Estimates for ideal, clean interfaces

At the ML-predicted r2SCAN+rVV10 level, the magnesium silicide (110)/orthorhombic calcium stannate (100) interface shows a work of separation of 1.98 J/m².

At the ML-predicted r2SCAN+rVV10 level, the palladium(111)/YGe$_3$(001) interface shows a work of separation of 3.52 J/m².

According to ML-predicted r2SCAN+rVV10, the trinickel silicide (100)/rhodium(111) interface has a work of separation of 5.28 J/m².

At the ML-predicted r2SCAN+rVV10 level, the Fe$_3$Al$_2$Si$_4$(001)/platinum disulfide (0001) interface (remark: this method failed a lab check: work of separation) shows a work of separation of 1.9 J/m².